Rough figures, taken from calculations and perturbed at random.

In this work, the unrelaxed work of adhesion for the HfTe2–1L HfSe2 interface at the approximate r2SCAN+rVV10 level is about 0.28 J/m^2.
Approximate r²SCAN | the Mg–C complex (Mg(Hf)–C(O)) in monoclinic HZO (Pc, chemically ordered alloy) | minimum computed energy of the pair at 4.17 Å relative to the pair at its shortest separation (total charge -4) | about -0.6 eV
For the N–Hf complex (N(O)–Hf(Y)) in cubic yttrium oxide, the minimum computed energy of the pair at 4.22 Å relative to the pair at its shortest separation (total charge 0) at the approximate r²SCAN level of theory is 0.2 eV.
What does approximate r2SCAN with HSE06 band edges give for the hole barrier height of the Ag3Sb/diamond(110) interface (remark: this method failed its lab check)? 1.9 eV.
What does approximate HSE06 give for the energy to transfer the dopant from the GaAs interior to the interface of Mg in place of Ga or In at the interface of In0.25Ga0.75As on GaAs(001) (1.56×10¹⁴ per cm²)? about -0.3 eV.
We consider H(i) migration in orthorhombic yttrium fluoride (Pnma, orthorhombic, q = -1), for which the approximate r²SCAN ΔE_m for 3D migration is 0.4 eV.
In the approximate HSE06 description of Mn(i) migration in zinc selenide (q = +2, unpaired electrons: 5), the ΔE_m for 3D migration is 1.4 eV.
Turning to La-doped Au at 750 K, the approximate r²SCAN grain boundary segregation free energy amounts to about -1.22 eV.
The predicted complex binding energy ((Sn(In)-Sn(In))^•• formed from Sn(In)^• + Sn(In)^•, positive = bound) for the Sn–Sn complex (Sn(In)–Sn(In)) in indium phosphide, using approximate HSE06, is -0.27 eV.
Our approximate r²SCAN estimate of the energy of the highest saddle point for an impurity jump for vacancy-mediated N diffusion on the O sublattice in cubic yttrium oxide (Ia-3, bixbyite, q = -1) (remark: At the highest saddle the closed shell isn't the lowest electronic state) is 2.64 eV.
Note that the approximate r2SCAN+rVV10 with HSE06 band edges hole barrier height for Pm-3m LuPd(110) on R-3m KPrTe2(10-14) (remark: this method failed a lab check: a barrier's change between two metals on one substrate; 4f levels left out) is about 0.6 eV.
Method: approximate r²SCAN; property: (2+/0) defect level above the top of the valence band; structure: an O vacancy in rutile germanium dioxide (P42/mnm); value: about 1.64 eV.
The value we adopt for the approximate r2SCAN+rVV10 with HSE06 band edges electron barrier from WSeTe into GaSe of the 2D heterostructure GaSe/WSeTe is about 0.0 eV.
Approximate r²SCAN upper bound on the 3D migration barrier for Ti(i) migration in rhombohedral yttrium oxyfluoride (R-3m, rhombohedral, q = +2, unpaired electrons: 2) (remark: 1 of the search's elastic bands or relaxations gave no result, which could hide a lower path; r2SCAN's barrier changed by +0.44 eV from the smaller supercell to the larger, so it may not be converged in the cell's size; In r2SCAN the search met a form with two or more host atoms on other elements' sites, 3.8 eV under the path's top): 4.91 eV.
Using approximate r2SCAN (VASP, relaxed), we find that the ΔE_seg (bulk reference) for the Ga-doped a-Ti0.50(Si,Ge)0.50/Si0.5Ge0.5 contact (sample 4, dopant on Ge site 6 of the film, next to 7 Ti, 1 Ge and 1 Si) is -0.3 eV.
Question: For the Ca–C complex (Ca(Al)–C(O)) in sapphire (alumina) (remark: C_O–Ca_Al(+5) may not be converged), what is the metastable (5+/4+) defect level above the top of the valence band in approximate HSE06? Answer: 1.90 eV.
The approximate r²SCAN change in band lineup (In0.5Al0.5As minus In0.5Ga0.5As) for substitutional Bi on the As site at the In0.5Al0.5As/In0.5Ga0.5As(001) interface (at a coverage of 1.44 × 10¹⁴ atoms cm⁻²) is about 0.0 eV.
